At the ML-r2SCAN, quasi-harmonic to first order level, monoclinic GeSiSe<sub>4</sub> (P2<sub>1</sub>/c) shows an average linear CTE at 300 K (r2SCAN) of 18 ×10⁻⁶ K⁻¹.
At the ML-DFT (r2SCAN) level, orthorhombic WNiB<sub>2</sub> (Pnma) shows an average linear thermal expansion coefficient at 300 K of 6 ×10⁻⁶ K⁻¹.
At the ML-DFT (r2SCAN) level, orthorhombic AlCdSn<sub>7</sub>Ge<sub>4</sub> (Pmm2) shows an average linear thermal expansion coefficient at 300 K of 8 ×10⁻⁶ K⁻¹.
According to ML-r2SCAN, quasi-harmonic to first order, ZnSrO2 (P42/mmc) has an average linear CTE at 300 K (r2SCAN) of 10 ×10⁻⁶ K⁻¹.
At the ML-r2SCAN, quasi-harmonic to first order level, tetragonal AgRuPO<sub>5</sub> (I4/mmm) shows an average linear CTE at 300 K (r2SCAN) of 6 ×10⁻⁶ K⁻¹.
At the ML-r2SCAN, quasi-harmonic to first order level, rhombohedral Al<sub>3</sub>O (R32) shows an average linear CTE at 300 K (r2SCAN) of 14 ×10⁻⁶ K⁻¹.
At the ML-DFT (r2SCAN) level, sillenite-type Bi<sub>12</sub>SiO<sub>20</sub> shows an average linear thermal expansion coefficient at 300 K of 16 ×10⁻⁶ K⁻¹.
At the ML-r2SCAN, quasi-harmonic to first order level, tetragonal Ti<sub>5</sub>Ge<sub>4</sub> (P4<sub>1</sub>2<sub>1</sub>2) shows an average linear CTE at 300 K (r2SCAN) of 10 ×10⁻⁶ K⁻¹.
According to ML-DFT (r2SCAN), AlZnP3 (Pnn2) has an average linear thermal expansion coefficient at 300 K of 6 ×10⁻⁶ K⁻¹.
At the ML-r2SCAN, quasi-harmonic to first order level, trigonal Sc<sub>4</sub>Rh<sub>2</sub>Au (P3<sub>1</sub>21) shows an average linear CTE at 300 K (r2SCAN) of 11 ×10⁻⁶ K⁻¹.
According to ML-r2SCAN, quasi-harmonic to first order, rhombohedral NaP<sub>3</sub> (R-3m) has an average linear CTE at 300 K (r2SCAN) of 26 ×10⁻⁶ K⁻¹.
At the ML-DFT (r2SCAN) level, orthorhombic NaRh<sub>2</sub>H<sub>7</sub> (Cmmm) shows an average linear thermal expansion coefficient at 300 K of 16 ×10⁻⁶ K⁻¹.
At the ML-r2SCAN, quasi-harmonic to first order level, cubic CsK<sub>2</sub>IrH<sub>6</sub> (Fm-3m) shows an average linear CTE at 300 K (r2SCAN) of 28 ×10⁻⁶ K⁻¹.
At the ML-r2SCAN, quasi-harmonic to first order level, trigonal Lu<sub>21</sub>O<sub>24</sub>N<sub>5</sub> (P312) shows an average linear CTE at 300 K (r2SCAN) of 6 ×10⁻⁶ K⁻¹.
At the ML-r2SCAN, quasi-harmonic to first order level, orthorhombic La<sub>4</sub>Rh<sub>6</sub>O<sub>19</sub> (Pmm2) shows an average linear CTE at 300 K (r2SCAN) of 7 ×10⁻⁶ K⁻¹.
According to ML-DFT (r2SCAN), hexagonal Fe<sub>6</sub>Sn<sub>2</sub>B (P-62m) has an average linear thermal expansion coefficient at 300 K of 15 ×10⁻⁶ K⁻¹.
According to ML-r2SCAN, quasi-harmonic to first order, LaFeAsO (P4/nmm) has an average linear CTE at 300 K (r2SCAN) of 11 ×10⁻⁶ K⁻¹.
According to ML-r2SCAN+U, rhombohedral Y<sub>3</sub>TiO<sub>6</sub> (R-3) has an average linear thermal expansion coefficient at 300 K of 7 ×10⁻⁶ K⁻¹.
At the ML-r2SCAN, quasi-harmonic to first order level, orthorhombic HfNiSi (Pnma) shows an average linear CTE at 300 K (r2SCAN) of 8 ×10⁻⁶ K⁻¹.
According to ML-r2SCAN, quasi-harmonic to first order, hexagonal Mn<sub>2</sub>GaP (P6<sub>3</sub>/mmc) has an average linear CTE at 300 K (r2SCAN) of 16 ×10⁻⁶ K⁻¹.
At the ML-r2SCAN, quasi-harmonic to first order level, rhombohedral RbNa<sub>3</sub>P<sub>2</sub>HNO<sub>6</sub> (R-3) shows an average linear CTE at 300 K (r2SCAN) of 22 ×10⁻⁶ K⁻¹.
According to ML-r2SCAN+U, orthorhombic KNaWMo<sub>2</sub>O<sub>10</sub> (P2<sub>1</sub>2<sub>1</sub>2<sub>1</sub>) has an average linear thermal expansion coefficient at 300 K of 19 ×10⁻⁶ K⁻¹.
According to ML-DFT (r2SCAN), orthorhombic VB (Cmcm) has an average linear thermal expansion coefficient at 300 K of 5 ×10⁻⁶ K⁻¹.
At the ML-DFT (r2SCAN) level, TaTi3Ag9Au3 (I-4) shows an average linear thermal expansion coefficient at 300 K of 14 ×10⁻⁶ K⁻¹.